# Estimates from a network trained on simulations (not simulated directly)

[ML-r2SCAN meta-GGA] TiSnO4 (I-4m2): κL (avg., isotopically pure, 300 K, r2SCAN-BTE) = 9.2 W/mK
[ML-r2SCAN meta-GGA] orthorhombic AsBe2P3Sn2 (Pna2_1): κL (avg., isotopically pure, 300 K, r2SCAN-BTE) = 29.4 W/mK
[ML-r2SCAN+rVV10] monoclinic KNa2S8Sb2W3 (Cc), T/K = 300: lattice thermal conductivity without isotope scattering = 1.00 W/mK
[ML-r2SCAN+rVV10] orthorhombic AlCa2KTe4 (Pnma), temperature: 300: κL (avg., isotopically pure, 300 K, r2SCAN-BTE) = 0.72 W/mK
[ML-r2SCAN meta-GGA] triclinic Fe3Mg2S6Zn (P-1), T/K = 300: lattice thermal conductivity without isotope scattering = 3.03 W/mK
[ML-r2SCAN meta-GGA] monoclinic lithium terbium tetraphosphate (LiTbP4O12) (C2/c), temperature: 300: κL (avg., isotopically pure, 300 K, r2SCAN-BTE) = 3.12 W/mK
[ML-r2SCAN meta-GGA] hexagonal BaNd4O13Ru3 (P6_3): κL (avg., isotopically pure, 300 K, r2SCAN-BTE) = 2.54 W/mK
[ML-r2SCAN+rVV10] triclinic Br35Cl5Cr24Se4 (P-1), T/K = 300: lattice thermal conductivity without isotope scattering = 0.78 W/mK
[ML-r2SCAN meta-GGA] Mg5Zn3Sn3P3O12F19 (P21/m), at 300 K: lattice thermal conductivity without isotope scattering = 2.59 W/mK
[ML-r2SCAN meta-GGA] monoclinic O7SiTa2 (C2), T/K = 300: lattice thermal conductivity without isotope scattering = 8.1 W/mK
[ML-r2SCAN meta-GGA] triclinic Bi6In2MoO15 (P1), T/K = 300: lattice thermal conductivity without isotope scattering = 1.11 W/mK
[ML-r2SCAN meta-GGA] orthorhombic calcium zirconium oxide (CaZrO3) (I222): κL (avg., isotopically pure, 300 K, r2SCAN-BTE) = 4.5 W/mK
[ML-r2SCAN+U] RbRhCrF6 (C2), at 300 K: lattice thermal conductivity without isotope scattering = 1.37 W/mK
[ML-r2SCAN+U] rhombohedral NiO3Pt (R-3), T/K = 300: lattice thermal conductivity without isotope scattering = 26.3 W/mK
[ML-r2SCAN+rVV10] tetragonal ordered Hg0.75Zn0.25S (I-42m), T/K = 300: lattice thermal conductivity without isotope scattering = 0.53 W/mK
[ML-r2SCAN+U] orthorhombic gallium antimonate (GaSbO4) (Pbcn), T/K = 300: lattice thermal conductivity without isotope scattering = 17.1 W/mK